Estimates, from a fitted model

For each compound: ML-estimated band gap E_g [eV]; ML-estimated bulk modulus [GPa]; ML-estimated formation energy [eV/atom]; ML-estimated thermal conductivity λ [W/m·K]
VLiH3ClO3: 2.6, 36.4, -1.72, 2.87
GaP0.95As0.05: 2.2, 85, -0.51, 39.9
InHg4As3.03Br2.97: 1.7, 27.0, -0.38, 0.51
Mo3Mn3Cs2Se9O31: 2.7, 36.2, -1.48, 1.32
Sr1.97Ca0.03NiWO6: 3.2, 153, -2.62, 2.93
ZnSrSeO: 3.1, 65, -2.03, 2.43
Yb6Zn8Ni3S2Se18: 1.3, 59, -1.18, 1.08
Nb3KS8: 1.3, 32.4, -1.10, 2.08
MgSb2MoO7: 3.4, 42.0, -1.97, 1.77
GeSe3Pb: 1.6, 28.5, -0.41, 0.64
TbLaS3 (space group Pnma): 2.2, 78, -2.41, 1.40
LaAg0.96Rb0.04SO: 2.7, 75, -2.21, 1.60
Ga2HgSe1.08O2.92: 2.3, 71, -1.43, 2.00
Cs1.94KRb0.06EuCl6 (space group Fm-3m): 3.1, 17.6, -2.39, 0.98
MoSc2O6: 3.3, 168, -3.04, 5.8
La0.1Gd0.9H3: 2.5, 76, -0.61, 3.77
Sn0.9In0.1Se2: 1.1, 32.1, -0.42, 2.50
CuInSe0.2S1.8: 1.4, 66, -0.60, 3.11
Ag2BaSe4Si: 1.8, 42.3, -0.90, 0.469
Ba3Sn1.6Bi1.4O8: 2.8, 123, -2.33, 1.92
AgPrBaSe3: 2.1, 46.2, -1.75, 0.93
Bi0.1I3Sb0.9 (space group R-3): 2.0, 10.8, -0.29, 0.419
AgCr2LiS4: 1.2, 71, -0.90, 1.17
Mg5Ga2Ge2S12: 3.3, 54, -1.19, 1.86
LiRbCr2O7: 2.3, 21.9, -1.93, 1.47
BO8PrV2: 3.1, 92, -2.83, 3.53
HoPS4: 3.1, 45.9, -1.21, 2.04
Cd0.9991V0.0009Se: 1.8, 53, -0.74, 7.0
TbAg3O3: 2.1, 99, -1.50, 1.19
Sr3Bi2S4O2 (space group R-3m): 1.5, 54, -1.77, 1.00
B6GeO11: 6.0, 75, -2.56, 6.1
Mn0.95Zn0.05S2: 2.0, 65, -0.72, 3.28